ML estimates for possibly hypothetical materials.

ML-DFT-r2SCAN run on CaHf2Mg2MnGa2Pd in I-4m2, tetragonal (remark: probably metallic, and in good metals electrons carry most of the heat) finished: minimum lattice thermal conductivity = 0.744 W/m-K
ML-DFT-r2SCAN run on CoNiAl in I4mm, tetragonal finished: min. plasma freq. = 5.44 eV
ML-DFT-r2SCAN run on Ni3MnAs in P63/mmc finished: crystal density = 8.31 g/cc
ML-DFT-r2SCAN run on La6CuRuIn2 in Fm-3m, cubic finished: fraction of daylight transmitted by a 10-nm-thick film = 28.5 %